ML-r2SCAN+rVV10 with HSE06 band edges predicts that BN(100) [F-43m] deposited on BaNiF6(10-10) [R-3m] has a valence band offset of BN with respect to BaNiF6 of 2.52 eV. ML-r2SCAN+rVV10 gives amorphous Zr53Hf47 oxynitride with 93% N (remark: a learned potential made the glass) a density of 7.83 g cm⁻³. ML-r2SCAN predicts that a (131)-oriented As5Sc6 surface (C2/m) has a work function Φ of 3.75 eV. ML-r2SCAN+U gives FeMgO2 (P4/m) a modulus of rigidity (G) of 69 GPa. ML-HSE06 predicts that a selenium antisite on the tin site in Ga4Se7Sn (Pc) (remark: further charges may be stable) has a (0/+) charge transition level above the VBM of 0.36 eV. ML-r2SCAN predicts that a (10-10)-oriented AlCu3Ga3 surface (P3m1) has a work function Φ of 4.44 eV. ML-r2SCAN gives CaAl4O7 (Pnma) (at 300 K) an isotope-pure lattice thermal conductivity (LTC) of 3.5 W/(m K). ML-r2SCAN+rVV10 gives HoS(100) [Fm-3m] on top of HfIr3(110) [Pm-3m] (remark: this method failed a lab check) a W_sep of 3.48 J/m^2. ML-r2SCAN gives Al2Ge2K2O11ScY (C2/c) a modulus of rigidity (G) of 51 GPa. ML-r2SCAN gives a-HfO2-SiO2-Nb2O5-Ga2O3 (molar ratio 44.8:40.2:10.9:4) (remark: a learned potential made the glass) a low-frequency dielectric constant of 11.3. ML-r2SCAN gives a (411)-oriented GaO2Tl surface (Ima2) an ionization potential of 5.37 eV. ML-r2SCAN+U+rVV10 gives AgBr4Ni (P2/m) an estimated band-gap energy of 0.00 eV. ML-r2SCAN with HSE06 band edges gives a native calcium interstitial in CaO3Si (P-1) (remark: further charges may be stable) a (0/+) charge transition level above the VBM of 5.99 eV. ML-r2SCAN+rVV10 with HSE06 band edges gives a magnesium-site vacancy in KMgSb (P4/nmm) (remark: further charges may be stable) an acceptor ionization energy (−/0) of 0.22 eV. ML-r2SCAN+rVV10 predicts that Fm-3m KF(100) on I-4 ZnAl2Se4(100) (remark: this method failed a lab check) has a W_sep of 0.12 J/m^2. ML-r2SCAN predicts that GaIn4Ni (P4/mmm) has a plasma frequency of 6.59 eV. ML-r2SCAN predicts that a (210)-oriented SZr3 surface (P4_2/n) has an adsorption energy of CH3 calculated with the r²SCAN functional of -0.48 eV. ML-r2SCAN predicts that BaTi4O9 (Pmmn) has a total (electronic + ionic) dielectric constant of 43.0. ML-r2SCAN gives a Mo3Ir/a-Al2O3 stack, interfacial oxygen 4.5 nm⁻² (remark: a learned potential made the glass; this method failed a lab check) a Φm,eff of 4.71 eV. ML-r2SCAN with HSE06 band edges predicts that NiSb on SiGe(110) (remark: this method failed a lab check) has an electron barrier height of 0.73 eV. ML-HSE06 predicts that a (10-11)-oriented Ba2OSb2Zn2 surface (P6_3/mmc) (from the bulk band edges) has an ionization potential of 3.28 eV. ML-r2SCAN predicts that CoLaNTe (P-3m1) has an estimated band-gap energy of 0.12 eV. ML-r2SCAN predicts that S2Se2SnU2 (R3m) has a B0 of 44.0 GPa. ML-r2SCAN predicts that Cl3CuF7 (Cm) (remark: without LO-TO splitting) has a highest optical phonon frequency at Γ of 707 cm^-1. ML-r2SCAN predicts that Zr3TiN (P21/m) has a B0 of 124 GPa. ML-r2SCAN gives Pd3Sr4Zn (Pmm2) a plasma frequency of 3.33 eV. ML-r2SCAN with hybrid band edges gives a-P0.6Ga0.4O2.1 on top of GaN (remark: a learned potential made the glass; this method failed a lab check) a conduction band offset of P0.6Ga0.4O2.1 with respect to GaN of 3.23 eV. ML-r2SCAN predicts that Co11FeNi25Pd (R-3m) has a plasma frequency of 5.64 eV. ML-r2SCAN gives HfSc4Y (Amm2) a plasma frequency of 2.19 eV. ML-r2SCAN predicts that MgO4Y2 (Cmce) has an E_form of -3.51 eV atom⁻¹. ML-r2SCAN with HSE06 band edges predicts that a barium substitutional on cadmium in As4CdGa4S (R3m) (remark: further charges may be stable) has a (0/+) charge transition level above the VBM of 0.07 eV. ML-r2SCAN+U gives BeMn2F6 (C2/c) a B0 of 67 GPa.